Fe₇AlHf₁₆O₄₄ (P1, triclinic) by ML-r2SCANh => E_f -3.27 eV/atom
Be₃PoTe₂ (P3m1, trigonal) by ML-r2SCAN+rVV10 => E_f -0.34 eV/atom
non-crystalline potassium-silicon-selenium (48 at.% K, 27 at.% Si and 25 at.% Se) by ML-r2SCAN with HSE06's shift (remark: a learned potential made the glass; this method failed a lab check) => estimated Tauc gap 2.22 eV
Cs2ZnCdCl6 (P1) by ML-r2SCAN+rVV10 => hole eff. mass 2.27 m_e
CuNbO₃ (C2/m, monoclinic), Hᵢ center by ML-DD-RSH-CAM (remark: further charges may be stable) => (+/0) charge transition level above the VBM 2.14 eV
Hg0.5Cd0.5Te/InSb on CdTe(001) by ML-HSE06+SOC (remark: this method failed a lab check) => valence band offset (Hg₀.₅Cd₀.₅Te relative to InSb) -0.36 eV
Y₄N₂As (Cmcm, orthorhombic) by ML-r²SCAN => E_f -1.55 eV/atom
Sr₂Zn₂InSn (P6₃22, hexagonal), (Zn_In + In_Zn) defect complex, charge: 0 by ML-r²SCAN => swap energy ΔE_swap for two nearby atoms 0.27 eV
DyMo₂SClO₉ (P4/nbm, tetragonal) by ML-r²SCAN (remark: 4f levels left out) => estimated E_gap 1.94 eV
orthorhombic SrZrO₃ (001)/tetragonal AlInAs₂ (100) [zincblende (110)] heterointerface, lattice match 2 by ML-r2SCAN+rVV10 with HSE06 band edges => valence band offset (SrZrO₃ relative to AlInAs₂) -3.54 eV
Ag2CdGeS2Se2 (P-1), (001) surface, from the bulk band edges by ML-r2SCAN+rVV10 => ionization energy 5.47 eV
SrSn4F18 (C2/c) by ML-r²SCAN => hole eff. mass 22.2 m_e
non-crystalline Al-La-Hf-Ti-O (cation ratio Al:La:Hf:Ti = 55:30:10:5) by ML-r²SCAN (remark: a learned potential made the glass) => low-frequency dielectric constant 15.3
non-crystalline antimony-tellurium-selenium (36 at.% Sb, 21 at.% Te and 43 at.% Se) by ML-r2SCAN+rVV10 (remark: a learned potential made the glass) => material density 5.42 g/cm3
Ba₂Mn₂AsS₃O₁₆ (P2₁/m, monoclinic) by ML-r²SCAN => conduction-band effective mass 7.3 m_e
Ca₃Al₂As₄ (C2/c, monoclinic), Ba_Al center by ML-r2SCAN with HSE06 band edges (remark: further charges may be stable) => (0/-) charge transition level above the VBM 0.16 eV
Ca₄As₂O (I4/mmm, tetragonal), Asᵢ center, growth conditions most conducive to defect formation by ML-r2SCAN+rVV10 with HSE06 band edges (remark: further charges may be stable) => formation energy ΔE_f with the Fermi level at the center of the bandgap 2.07 eV
hexagonal In₂Se₃ (101̄0) contacted by face-centered cubic Pb (110) by ML-r2SCAN+rVV10 with HSE06 band edges (remark: this method failed a lab check) => n-type SBH 0.47 eV
AcCo₄O₈ (C2/m, monoclinic) by ML-r2SCAN+U => E_f -1.65 eV/atom
K₂HgSe₂ (Pbam, orthorhombic) by ML-r2SCAN+rVV10 (remark: without LO-TO splitting) => maximum zone-center phonon frequency (no LO-TO splitting) 253 1/cm
Cu₂ZnP₈ (111̄) (P2₁/c, monoclinic) by an ML model of the study of adsorption in HSE06 (starting from r2SCAN's structures) => hydrogen adsorption energy calculated with the HSE06 hybrid functional -0.30 eV
HgCaBr₂ (R3̄m, rhombohedral) by ML-r2SCAN+rVV10 => conduction-band effective mass 0.65 m_e
TiB₆ (Pm3̄m, cubic) by ML-r2SCAN+rVV10 => shear modulus of elasticity 88 GPa
ScOF (Pnma, orthorhombic) by ML-r²SCAN => ion-clamped dielectric constant (r²SCAN) 3.45
C12H10Br2NNaO5 (P-1) by ML-r2SCAN+rVV10 => hole eff. mass 8.1 m_e
Fm-3m NaF(100) on P42/mnm TiO2(101), fit 2 by ML-r2SCAN+rVV10 (remark: this method failed a lab check) => work of interfacial separation 0.60 J m-2
non-crystalline Hf₂₀.₃Si₁₄.₇O₅₅.₃N₉.₈ by ML-r2SCAN+rVV10 (remark: a learned potential made the glass) => material density 6.64 g/cm3
Pb (001) on a WSi-terminated W₅Si₃ (110) (W5Si3 structure) substrate by ML-r2SCAN+rVV10 (remark: this method failed a lab check) => work of separation (WoS) 1.99 J m-2
LiMgTiSbO₆ (R3, rhombohedral) by ML-r²SCAN => clamped-ion dielectric permittivity ε(∞) 4.11
ZrAl₃ contact on 6H-SiC (0001̄) by ML-r2SCAN with HSE06 band edges (remark: this method failed a lab check) => n-type SBH 2.13 eV
Cs₂MgI₄ (Pnma, orthorhombic) by ML-HSE06 => clamped-ion dielectric permittivity ε(∞) 3.01
Sc₂SbTe (112̄8) (P6₃/mmc, hexagonal) by ML-r2SCAN+rVV10 => surface energy γ 1.01 J m-2